1. MgSeO₃·6H₂O [R3]: ML-hybrid DFT (HSE06) estimated electronic band gap 6.6 eV
2. InTaSe₃ [Pnma]: ML-GW (G0W0 from HSE06) estimated electronic band gap 0.6 eV
3. CaAg₂F₈ [C2/c]: ML-hybrid DFT (HSE06) estimated electronic band gap 3.5 eV
4. Cs₅V₂Cl₉OF₂ [P2₁/m]: ML-hybrid DFT (HSE06) estimated electronic band gap 3.3 eV
5. La₂Rh₃Si₃ [Pmmn]: ML-hybrid DFT (HSE06) estimated electronic band gap 0.0 eV
6. Na₃ZnRe₂N₆ [P3̄m1]: ML-hybrid DFT (HSE06) estimated electronic band gap 0.1 eV
7. EuSc₃Mn₇Zn₈Se₁₄S₁₁ [I4mm]: ML-HSEsol estimated electronic band gap 0.0 eV
8. FeVGeO₆ [P4₂nm]: ML-hybrid DFT (HSE06) estimated electronic band gap 2.1 eV
9. Ca₃SnSe₄ [Cmmm]: ML-hybrid DFT (HSE06) estimated electronic band gap 2.4 eV
10. AgCu2LuO6 [R3]: ML-hybrid DFT (HSE06) estimated electronic band gap 0.9 eV
11. Pr3InO6 [R-3]: ML-evGW0 (remark: 4f levels left out) estimated electronic band gap 5.5 eV
12. AlS4C5 [I-4]: ML-DD-r2SCANH with spin-orbit coupling estimated electronic band gap 2.3 eV